- InAl3N4 [Cm], C on N's site: ML-HSE06 (remark: further charges may be stable) charge-state transition level (−1/0) referenced to the VBM 1.19 eV
- ZnYNO [R-3m], vacancy on the zinc sublattice (VZn): ML-r2SCAN with HSE06 band edges (remark: further charges may be stable) charge-state transition level (−1/0) referenced to the VBM 0.35 eV
- barium bismuth tantalate [Cmc21], vacancy on the tantalum sublattice (VTa): ML-DD-RSH-CAM (remark: further charges may be stable) charge-state transition level (−1/0) referenced to the VBM 1.81 eV
- Ca2Na4GeSe2 [P-3m1], vacancy on the germanium sublattice (VGe): ML-DD-RSH-CAM (remark: further charges may be stable) charge-state transition level (−1/0) referenced to the VBM 1.38 eV
- Ag3VS4 [P-43m], S vacancy: ML-DD-RSH-CAM (remark: further charges may be stable) charge-state transition level (−1/0) referenced to the VBM 2.17 eV
- Cu2WO4 [P-1], Ta on W's site: ML-DD-RSH-CAM (remark: further charges may be stable) charge-state transition level (−1/0) referenced to the VBM 1.65 eV
- Ba2BiSbO6 [R-3], C on O's site: ML-DD-RSH-CAM (remark: further charges may be stable) charge-state transition level (−1/0) referenced to the VBM 1.95 eV
- SrP3 [C2/m], silver dopant on a phosphorus site (AgP): ML-HSE06 (remark: further charges may be stable) charge-state transition level (−1/0) referenced to the VBM 0.42 eV
- Ba8Al10O41B12 [P-1], nitrogen dopant on an oxygen site (NO): ML-r2SCAN with HSE06 band edges (remark: further charges may be stable) charge-state transition level (−1/0) referenced to the VBM 2.77 eV
- C16H12K2O6 [P21/c], cobalt dopant on an oxygen site (CoO): ML-r2SCAN+rVV10 with HSE06 band edges (remark: further charges may be stable) charge-state transition level (−1/0) referenced to the VBM 3.59 eV
- NbBaSbO6 [P-31c], nitrogen dopant on an oxygen site (NO): ML-HSE06 (remark: further charges may be stable) charge-state transition level (−1/0) referenced to the VBM 2.11 eV
- Sn2CdBeAs4 [I-4], lithium dopant on a cadmium site (LiCd): ML-HSE06 (remark: further charges may be stable) charge-state transition level (−1/0) referenced to the VBM 0.02 eV
- HfLi3F7 [Cm], tantalum dopant on a hafnium site (TaHf): ML-HSE06 (remark: further charges may be stable) charge-state transition level (−1/0) referenced to the VBM 8.40 eV
- AgTmSe2 [P212121], cadmium dopant on a silver site (CdAg): ML-r2SCAN+rVV10 with HSE06 band edges (remark: further charges may be stable; 4f levels left out) charge-state transition level (−1/0) referenced to the VBM 1.91 eV
- RbZn2HP2O8 [P-1], lithium dopant on a zinc site (LiZn): ML-r2SCAN with HSE06 band edges (remark: further charges may be stable) charge-state transition level (−1/0) referenced to the VBM 2.01 eV
- Zn3HgTe4 [Pmn21], nickel dopant on a zinc site (NiZn): ML-HSE06 (remark: further charges may be stable) charge-state transition level (−1/0) referenced to the VBM 0.94 eV
- SiSeS [Cmmm], gallium dopant on a silicon site (GaSi): ML-r2SCAN+rVV10 with HSE06 band edges (remark: further charges may be stable) charge-state transition level (−1/0) referenced to the VBM 0.90 eV
- Ra2PO3N [Pnma], boron dopant on a nitrogen site (BN): ML-HSE06 (remark: further charges may be stable) charge-state transition level (−1/0) referenced to the VBM 2.94 eV
- copper(I) dicyanamide [Cmcm], vacancy on the nitrogen sublattice (VN): ML-HSE06 (remark: further charges may be stable) charge-state transition level (−1/0) referenced to the VBM 2.59 eV
- BaSi7N10 [Pc], N vacancy: ML-HSE06 (remark: further charges may be stable) charge-state transition level (−1/0) referenced to the VBM 3.64 eV
- K3VO3S [P21/m], Si on V's site: ML-r2SCAN with HSE06 band edges (remark: further charges may be stable) charge-state transition level (−1/0) referenced to the VBM 1.29 eV
- In3SbSe6 [P-1], vacancy on the selenium sublattice (VSe): ML-DD-RSH-CAM (remark: further charges may be stable) charge-state transition level (−1/0) referenced to the VBM 1.51 eV
- MoWTe4 [Pnma], carbon dopant on a tellurium site (CTe): ML-r2SCAN with HSE06 band edges (remark: further charges may be stable) charge-state transition level (−1/0) referenced to the VBM 0.56 eV
- Si3Hg8Ge9S36 [C2/c], vacancy on the mercury sublattice (VHg): ML-HSE06 (remark: further charges may be stable) charge-state transition level (−1/0) referenced to the VBM 0.82 eV
- RbAlSiO4 [Pna21], N on O's site: ML-r2SCAN with HSE06 band edges (remark: further charges may be stable) charge-state transition level (−1/0) referenced to the VBM 3.31 eV
- Mg2NF [I41/amd], lithium dopant on a magnesium site (LiMg): ML-DD-RSH-CAM (remark: further charges may be stable) charge-state transition level (−1/0) referenced to the VBM 1.71 eV
- Ga2Si2O7 [P21/c], vanadium dopant on a gallium site: ML-DD-RSH-CAM (remark: further charges may be stable) charge-state transition level (−1/0) referenced to the VBM 6.27 eV
- SnBeAsP [I212121], carbon dopant on an arsenic site (CAs): ML-r2SCAN with HSE06 band edges (remark: further charges may be stable) charge-state transition level (−1/0) referenced to the VBM 0.02 eV
- lithium hexafluorogallate [Pna21], fluorine interstitial (F_i): ML-HSE06 (remark: further charges may be stable) charge-state transition level (−1/0) referenced to the VBM 3.00 eV
- zirconium nitride bromide [R-3m], carbon dopant on a nitrogen site (CN): ML-r2SCAN+rVV10 with HSE06 band edges (remark: further charges may be stable) charge-state transition level (−1/0) referenced to the VBM 0.94 eV
- Sc2NbCsO6 [Pmn21], hydrogen interstitial (H_i): ML-HSE06 (remark: further charges may be stable) charge-state transition level (−1/0) referenced to the VBM 4.39 eV
- PtSb2S4 [P21/c], vacancy on the sulfur sublattice (VS): ML-HSE06 (remark: further charges may be stable) charge-state transition level (−1/0) referenced to the VBM 1.11 eV